# Neural-network predictions for materials that may not exist (not simulated directly)

Ac2 La1 Na3 Te6 (Fmm2, No. 42) by ML-r2SCAN+rVV10 -> CBM effective mass 0.53 m₀
O8 Ra1 Tc2 (C2/m, No. 12) by ML-hybrid DFT (HSE06) -> predicted bandgap energy 4.60 eV
bismuth in copper at 400 K by ML-DFT (r2SCAN) -> ΔG_seg at grain boundaries -1.05 eV
Li2Pb2Ti2O7 (P-3) by ML-DFT (r2SCAN) -> ε_elec from r2SCAN 4.16
Zn4ZrN4 (P-1), (111) surface by ML-DFT (r2SCAN) -> IP 4.39 eV
TiSe2–ZrS3 monolayer interface by ML-r2SCAN+rVV10 with HSE06 band edges (remark: this method failed a lab check) -> Φ_Bn 0.77 eV
K5B6N4 (I-43m) by ML-DFT (r2SCAN) -> orientation-averaged linear expansion coefficient α(300 K) 20.7 ppm/°C
Si0.86Ti0.14O2 glass by ML-DFT (r2SCAN) (remark: a learned potential made the glass) -> per-atom formation energy -2.94 eV/atom